Values estimated by a neural network for known or invented materials (not first-principles results).

Task: estimate the ML-r²SCAN result for MoAl₆O₁₂ (R3̄).
Answer: estimated band-gap energy 2.42 eV

Q: What does an ML model of a learned potential give for amorphous Si48Y37Al8Ti7 oxide?
A: The ρ_mass is 3.52 g/cm3.

Task: estimate the ML-HSE06+SOC result for the In₀.₉₃₇₅Ga₀.₀₆₂₅As₀.₆₈₇₅P₀.₃₁₂₅/InAs₀.₂₅P₀.₅Sb₀.₂₅ interface, pseudomorphic on GaSb(001) (remark: this method failed a lab check).
Answer: conduction band step from In₀.₉₃₇₅Ga₀.₀₆₂₅As₀.₆₈₇₅P₀.₃₁₂₅ to InAs₀.₂₅P₀.₅Sb₀.₂₅ 0.16 eV

Task: estimate the ML-r²SCAN+rVV10 with HSE06 band edges result for a Ru (0001)/lithium metasilicate-structured Li₂SiO₃ (100) stack.
Answer: n-type Schottky barrier 3.27 eV

Task: estimate the ML-r²SCAN result for CaMo3Se4 (P-1) (temperature: 300).
Answer: mean κ_lat at 300 K with no phonon–isotope scattering (r2SCAN phonon BTE) 1.67 W/(m·K)

Q: What does ML-HSE06 give for ZnSr₄O₅ (C2/m)?
A: The ΔHf is -2.43 eV atom⁻¹.

Q: What does ML-HSE06 give for the antimony vacancy (V_{Sb}) in Y₂Ca₃Sb₄ (P2₁/c) (remark: further charges may be stable)?
A: The (0/+1) defect level above the top of the valence band is 0.48 eV.

Q: What does ML-r²SCAN+rVV10 with HSE06 band edges give for an Au (111) [Fm3̄m] contact on BaZnF₄ (010) [Cmc2₁] (remark: this method failed a lab check)?
A: The n-type Schottky barrier is 2.89 eV.